Neural-network predictions for real and hypothetical materials (not simulated directly):

[ML-r²SCAN] Cu3 La3 Ni2 (Cmcm, #63), (010) face: workfunction = 2.49 eV
[ML-r²SCAN] Ba2 Ge3 Mg1 Zn4 (P-4m2, #115), (110) face: workfunction = 3.16 eV